## Pb3W2O9 (C2/c), native Pb interstitial, under the most favorable growth conditions for the defect
ML-r2SCAN with HSE06 band edges results
remark: further charges may be stable
formation energy with the Fermi level at midgap: 2.1 eV

## zinc-blende MgTe, Li incorporated on the Mg sublattice
an ML model of the study of a defect (r2SCAN+rVV10, against HSE06's band edges, with one trapped carrier's self-interaction removed) results
remark: further charges may be stable
defect formation energy at mid-gap under the most favorable growth conditions: 0.2 eV

## TbTiAl3TeO7 (P3121), Te on O's site, in the growth that favours it most
ML-r2SCAN with HSE06 band edges results
remark: further charges may be stable
formation energy with the Fermi level at midgap: 2.9 eV

## Hf2TiS6 (C2/m), Al incorporated on the Hf sublattice, under the most favorable growth conditions for the defect
ML-r2SCAN+rVV10 with HSE06 band edges results
remark: further charges may be stable
formation energy with the Fermi level at midgap: 0.7 eV

## Sn3GeO5 (P2_1), Sb incorporated on the Ge sublattice
an ML model of the study of a defect (r2SCAN, against HSE06's band edges, with one trapped carrier's self-interaction removed) results
remark: further charges may be stable
defect formation energy at mid-gap under the most favorable growth conditions: 1.2 eV

## HgBeSe2 (I-42d), O incorporated on the Se sublattice, under the most favorable growth conditions for the defect
ML-r2SCAN with HSE06 band edges results
remark: further charges may be stable
formation energy with the Fermi level at midgap: 2.1 eV

## BeF2 (P42/mnm), interstitial F, in the growth that favours it most
ML-r2SCAN with HSE06 band edges results
remark: further charges may be stable
formation energy with the Fermi level at midgap: 0.8 eV

## Mg15CdZn8Se16S8 (P1), Cu incorporated on the Se sublattice
an ML model of the study of a defect (r2SCAN, against HSE06's band edges) results
remark: further charges may be stable
defect formation energy at mid-gap under the most favorable growth conditions: 2.6 eV

## SrSi4O9 (P-6c2), Ba incorporated on the Sr sublattice, under the most favorable growth conditions for the defect
ML-r2SCAN with HSE06 band edges results
remark: further charges may be stable
formation energy with the Fermi level at midgap: 0.2 eV

## kesterite Ag2ZnSiSe4, H interstitial, under the most favorable growth conditions for the defect
ML-r2SCAN with HSE06 band edges results
remark: further charges may be stable
formation energy with the Fermi level at midgap: 1.6 eV

## CuSi3As2S2 (P-4m2), antisite S on the As sublattice, under the most favorable growth conditions for the defect
ML-r2SCAN with HSE06 band edges results
remark: further charges may be stable
formation energy with the Fermi level at midgap: 0.8 eV

## Y2MgSiO6 (P2_1/c), Cu interstitial
an ML model of the study of a defect (r2SCAN, against HSE06's band edges) results
remark: further charges may be stable
defect formation energy at mid-gap under the most favorable growth conditions: 5.7 eV

## ZnAl2S4 (Pnma), antisite Al on the S sublattice, under the most favorable growth conditions for the defect
ML-r2SCAN with HSE06 band edges results
remark: further charges may be stable
formation energy with the Fermi level at midgap: 3.2 eV

## Hg2P3Cl (C2/c), Na interstitial, under the most favorable growth conditions for the defect
ML-r2SCAN with HSE06 band edges results
remark: further charges may be stable
formation energy with the Fermi level at midgap: 1.0 eV

## Nb2Rb3ZrI4 (P1), interstitial Li
an ML model of the study of a defect (r2SCAN+rVV10, against HSE06's band edges) results
remark: further charges may be stable
defect formation energy at mid-gap under the most favorable growth conditions: 0.4 eV

## MgSc2S4 (Cccm), native Mg interstitial, under the most favorable growth conditions for the defect
ML-r2SCAN+rVV10 with HSE06 band edges results
remark: further charges may be stable
formation energy with the Fermi level at midgap: -0.7 eV

## AgGeSbO5 (C2/c), Pd incorporated on the Ge sublattice, under the most favorable growth conditions for the defect
ML-r2SCAN with HSE06 band edges results
remark: further charges may be stable
formation energy with the Fermi level at midgap: 1.9 eV

## Zn2HfO4 (Pc), native Hf interstitial, under the most favorable growth conditions for the defect
ML-r2SCAN with HSE06 band edges results
remark: further charges may be stable
formation energy with the Fermi level at midgap: 1.0 eV

## MgSiN2 (Pna21), O on N's site, in the growth that favours it most
ML-r2SCAN with HSE06 band edges results
remark: further charges may be stable
formation energy with the Fermi level at midgap: 0.7 eV

## Zn3Te2S (Cc), Zn monovacancy, under the most favorable growth conditions for the defect
ML-r2SCAN+rVV10 with HSE06 band edges results
remark: further charges may be stable
formation energy with the Fermi level at midgap: 0.6 eV

## ZnGaPS (R3m), Ag incorporated on the Zn sublattice
an ML model of the study of a defect (r2SCAN, against HSE06's band edges, with one trapped carrier's self-interaction removed) results
remark: further charges may be stable
defect formation energy at mid-gap under the most favorable growth conditions: 0.1 eV

## BeSiAsP (Cc), Ti on Si's site
an ML model of the study of a defect (r2SCAN, against HSE06's band edges) results
remark: further charges may be stable
defect formation energy at mid-gap under the most favorable growth conditions: 1.8 eV

## Cd4TeSeS2 (I-42m), F on S's site, in the growth that favours it most
ML-r2SCAN+rVV10 with HSE06 band edges results
remark: further charges may be stable
formation energy with the Fermi level at midgap: 0.7 eV

## Rb2Te2 (Pbam), native Te interstitial, under the most favorable growth conditions for the defect
ML-r2SCAN+rVV10 with HSE06 band edges results
remark: further charges may be stable
formation energy with the Fermi level at midgap: 1.1 eV